1. PbSnO3/SrZr0.75Ti0.25O3 heterojunction on LaScO3(001): an ML model of a dielectric-dependent hybrid with spin–orbit coupling (remark: this method failed a lab check) conduction band offset E_c(SrZr0.75Ti0.25O3) − E_c(PbSnO3) 0.84 eV
2. PbHfO3/Ca0.5Pb0.5HfO3 heterojunction on PbHf0.25Sn0.75O3(001): an ML model of a dielectric-dependent hybrid with spin–orbit coupling (remark: this method failed a lab check) conduction band offset E_c(Ca0.5Pb0.5HfO3) − E_c(PbHfO3) 1.10 eV